Surrogate-model predictions

Crystal  Space group  System  Theory  Remark  Result
zinc blende ZnTe  -  oxygen–niobium defect pair (O_Te–Nb_Zn)  surrogate HSE06  shallow levels aren't counted  (0/+1) CTL above the VBM 1.27 eV
diamond-cubic germanium  Fd-3m  sodium–aluminum defect pair (Na_i–Al_Ge)  ML-estimated HSE06  -  association energy (energy released on pairing) for (Al_Ge–Na_i)^0 formed from Al_Ge^-1 + Na_i^+1 0.38 eV
orthorhombic nickel monosilicide  -  diffusion of the Hf_Ni-V_Ni complex  ML-predicted r2SCAN  -  migration barrier 2.29 eV
ordered Hf0.5Zr0.5O2  Pc  carbon–tantalum defect pair (C_i–Ta_Hf), ordered alloy  ML-predicted HSE06  -  association energy (energy released on pairing) for (Ta_Hf–C_i)^-3 formed from Ta_Hf^-1 + C_i^-2 0.82 eV
CdTe  F-43m  F migration by the interstitial mechanism, zinc-blende, charge -1  ML-r2SCAN  -  migration barrier 0.92 eV
alpha-quartz germanium oxide  P3121  vacancy–tungsten defect pair (V_O–W_Ge)  estimated HSE06  -  association energy (energy released on pairing) for (W_Ge–V_O)^0 formed from W_Ge^0 + V_O^0 0.59 eV
4H-carborundum  P63mc  platinum–chlorine defect pair (Pt_Si–Cl_C)  surrogate HSE06  -  association energy (energy released on pairing) for Fermi level at the valence band maximum 0.72 eV
zinc-blende InP  F-43m  Ca on In's site next to Hf on In's site  ML-predicted HSE06  -  association energy (energy released on pairing) for Fermi level at the conduction band minimum 0.32 eV
wurtzite gallium(III) nitride  -  cobalt–silicon defect pair (Co_i–Si_N)  ML-HSE06  -  association energy (energy released on pairing) for (Si_N–Co_i)^0 formed from Si_N^-1 + Co_i^+1 0.94 eV
beta-trisilicon tetranitride  -  cadmium–carbon defect pair (Cd_Si–C_Si)  surrogate HSE06  -  association energy (energy released on pairing) for (C_Si–Cd_Si)^+1 formed from C_Si^+1 + Cd_Si^0 1.37 eV
rutile TiO2  P42/mnm  La on Ti's site next to La on Ti's site  estimated HSE06  -  association energy (energy released on pairing) for Fermi level in the middle of the gap -0.08 eV
hexagonal lanthanum(III) oxide  -  fluorine–carbon defect pair (F_i–C_La)  ML-HSE06  shallow levels aren't counted  (-2/0) CTL above the VBM 4.15 eV
2H-WSe2  P63/mmc  C on Se's site next to a vacancy of W  ML-estimated HSE06  -  association energy (energy released on pairing) for (C_Se–V_W)^-1 formed from C_Se^0 + V_W^-1 0.97 eV
GaAs  F-43m  Cl migration by the vacancy mechanism, zinc-blende, on As's site, paired with a vacancy of As, charge +1  ML-predicted HSE06  -  migration barrier 2.63 eV
fcc gold  -  diffusion of the Ta_Au-V_Au complex  ML-predicted r2SCAN  -  migration barrier 1.05 eV
m-hafnium dioxide  -  vanadium interstitial paired with a zirconium-for-hafnium substitution  ML-predicted HSE06  shallow levels aren't counted  (+1/+2) CTL above the VBM 3.25 eV